orthorhombic CsCeAgSe<sub>3</sub> (Cmcm) was studied in ML-HSE06, where its predicted E<sub>gap</sub> equals 1.58 eV. rhombohedral La<sub>3</sub>Mg<sub>2</sub>Pd<sub>3</sub> (R3m) was studied in ML-HSE06, where its predicted E<sub>gap</sub> equals 0.00 eV. Within ML-GW (G0W0 from HSE06), tetragonal ZnIn<sub>2</sub>TiSb<sub>4</sub> (I-42m) is found to have a predicted E<sub>gap</sub> of 0.96 eV. SrV2O6 (Pmn21) was studied in ML-GW (G0W0 from r2SCAN), where its predicted E<sub>gap</sub> equals 4.18 eV. triclinic Rb<sub>10</sub>Sn(PO<sub>4</sub>)<sub>4</sub> (P1) was studied in ML-HSE06, where its predicted E<sub>gap</sub> equals 4.92 eV. tetragonal ordered ZnTe<sub>0.125</sub>Se<sub>0.25</sub>S<sub>0.625</sub> (P-42m) was studied in ML-HSE06, where its predicted E<sub>gap</sub> equals 2.42 eV. tetragonal Y<sub>4</sub>AlSe<sub>2</sub> (I4/mmm) was studied in ML-HSE06, where its predicted E<sub>gap</sub> equals 0.00 eV. Within ML-HSE06, cubic K<sub>5</sub>SrCaTlCl<sub>10</sub> (Fm-3m) is found to have a predicted E<sub>gap</sub> of 5.46 eV. MgAl2As2S (P63mc) was studied in ML-HSE06, where its predicted E<sub>gap</sub> equals 2.65 eV. rhombohedral Fe<sub>2</sub>GaCrO<sub>6</sub> (R3) was studied in ML-HSE06, where its predicted E<sub>gap</sub> equals 3.18 eV. CsHoMg6S8 (R-3m) was studied in ML-HSE06 (remark: 4f levels left out), where its predicted E<sub>gap</sub> equals 3.49 eV. Within ML-HSE06, tetragonal Li<sub>3</sub>Ce<sub>3</sub>Al<sub>2</sub>Te<sub>3</sub>Se<sub>3</sub> (P-4) is found to have a predicted E<sub>gap</sub> of 1.56 eV.